Machine-learning estimates, not calculations

| Compound | Symmetry | System | Method | Remark | Result |
|---|---|---|---|---|---|
| SnO | - | Pt atom at an interstitial site, q = 0, tetragonal | ML-estimated HSE06 | - | hopping barrier for long-range diffusion 0.94 eV |
| MoS2 | P63/mmc | Ca atom at an interstitial site [+2], bulk 2H | surrogate r2SCAN | - | migration enthalpy 1.37 eV |
| SiC | F-43m | interstitial O with charge +2, 3C | ML-r2SCAN | - | migration enthalpy 3.59 eV |
| diamond cubic Si | Fd-3m | As_Si-Fe_i pair | ML-estimated HSE06 | shallow levels aren't counted | ε(+2/+1) above the valence band maximum 0.29 eV |